P0.62Mg0.38O1.93 glass by ML-r²SCAN (remark: a learned potential made the glass) → static dielectric constant 5.6
Zn0.75Sn0.22Al0.03O1.235 glass by ML-r²SCAN (remark: a learned potential made the glass) → static dielectric constant 14
amorphous Sb49Ga43Al8 oxide by ML-r²SCAN (remark: a learned potential made the glass) → static dielectric constant 13
amorphous Si50Ga26Ti24 oxide by ML-r²SCAN (remark: a learned potential made the glass) → static dielectric constant 7.4